Every entry in this file is a machine-learned estimate of what the listed functional would return, not a calculated or measured result. Some random noise has been added.

According to surrogate r²SCAN, the impurity-modified work of separation for In(101) on HfN(001) with Cl at 0.58 monolayer coverage where the two meet (remark: not checked against measurements) equals about 0.29 J/m².
Evaluating the association energy (positive means attraction) for neutral defects for the (Ti_Ga + Zn_Ga) complex in beta-Ga2O3 (C2/m, no. 12) with surrogate HSE gives about 3.53 eV.
Going by surrogate r²SCAN, the energy of segregation (dopant at the optimal interface site minus dopant in the semiconductor) for interstitial Na sitting between the TiSi2 (C54) film and the Ge(111) surface (remark: an idealized interface) should be about -1.42 eV.
The predicted binding energy (positive if they attract) (between neutral defects) for a W interstitial adjacent to a substitutional Co impurity in α-Ge, using surrogate HSE, is 2.0 eV.
The complex binding energy (neutral defects, positive if bound) obtained with surrogate HSE for the Na_i–F_N pair in alpha-GaN is 1.6 eV.
For the Lu/Si(100) interface with one vanadium atom in an interstitial position (remark: an idealized interface), the dopant segregation energy at the surrogate r²SCAN level of theory is -2.0 eV.
The surrogate HSE binding energy (positive if they attract) (between neutral defects) for Br on O's site next to interstitial Nb in theta-Al2O3 (C2/m) is about -0.9 eV.
The entry for a nickel-on-titanium substitution complexed with boron in an interstitial position in tetragonal SrTiO3 (#140) records the surrogate HSE binding energy (positive if they attract) (between neutral defects) as about 4.6 eV.
For the Be2As2V cluster in diamond cubic Si (Fd-3m), the cluster binding energy (isolated neutral vacancy and dopants minus the neutral cluster) expected from surrogate HSE is 6.6 eV.
Turning to interstitial Hf at the Si(111) face beneath a layer of PdCu3 (remark: an idealized interface), the surrogate r²SCAN energy of segregation (dopant at the optimal interface site minus dopant in the semiconductor) amounts to -2.7 eV.
The work of adhesion (energy per area to part the interface into relaxed surfaces, leaving the impurity where the energy is lower) for an interface holding a sheet density of 6.2e14 F atoms per cm² between TiN(001) and ReB2(11-20) (remark: not checked against measurements), according to surrogate r²SCAN, is 0.41 J/m².
The surrogate HSE functional places the pair binding energy for neutral pair from neutral constituents (isolated defects minus complex) for an In–Mo defect pair (In$_{Ge}$–Mo$_{Ge}$) in germanium at 0.00 eV.
Using surrogate HSE, we find that the pairing energy (> 0 is attractive) for neutral defects for the v_Y–Li_Y complex in cubic Y2O3 is about -0.7 eV.
Our surrogate r²SCAN estimate of the relaxed adhesion energy (work per area to split the interface, minimized over which surface keeps the impurity) for ZnTiO3(0001) coated with Ni(111), with B at 2/3 monolayer coverage at the boundary (remark: not checked against measurements) is about 1.9 J/m².
With exchange and correlation described by surrogate r²SCAN, the relaxed work of separation (cost per unit area of detaching the film, with the impurity on the more favourable face) for TiN(001) on Ni2B(101) with 6.3 Cl atoms per square nanometre trapped beneath the film (remark: not checked against measurements) is 0.7 J/m².
